Output of a DFT surrogate for materials that may not exist (not first-principles results)

ML-r2SCAN+rVV10 run on Ba4Ag2P2SeS [P-3m1], neutral Ag vacancy, Ag-rich finished: defect formation enthalpy ΔHf = 0.45 eV
ML-r2SCAN+rVV10 run on manganese iron sulfide (Mn3FeS4) [#121], neutral point defect V_S, at the S-rich extreme finished: defect formation enthalpy ΔHf = 4.18 eV
ML-r2SCAN run on copper zinc zirconium sulfide (Cu2ZnZrS4) [#121], neutral point defect V_S, at the S-rich extreme finished: defect formation enthalpy ΔHf = 3.68 eV
ML-r2SCAN+U run on indium lutetium oxide (InLuO4) [#65], neutral point defect V_O, at the O-rich extreme finished: defect formation enthalpy ΔHf = 1.01 eV